| Compound | Method | Remark | n-type SBH [eV] |
|---|---|---|---|
| Ir(110) on AgGaS2(101) | ML-r2SCAN+rVV10 with HSE06 band edges | this method failed a lab check | 1.06 |